Within ML-r2SCAN+rVV10, BaGeF6 (11-20) grown on NbRuSb (110) (remark: this method failed a lab check) is found to have a separation work of 0.68 J m⁻².

Mo3Te4 (10-11) grown on NaCl (100), coincidence cell 2 was studied in ML-r2SCAN+rVV10 (remark: this method failed a lab check), where its separation work equals 0.23 J m⁻².

Within ML-r2SCAN+rVV10, BaSnF6 (10-10) grown on polar orthorhombic ZrO2 (100) (remark: this method failed a lab check) is found to have a separation work of 1.10 J m⁻².

Within ML-r2SCAN+rVV10, Cu2HgSiSe4 (010) grown on V2GaC (0001) (remark: this method failed a lab check) is found to have a separation work of 2.79 J m⁻².